# Estimates from a network trained on simulations for possibly hypothetical materials (not first-principles results)

[ML-r2SCAN+rVV10 and r2SCAN] RbSbSn (P6₃mc): hydrostatic charge coefficient d_h (absolute value) = 2.87 pC/N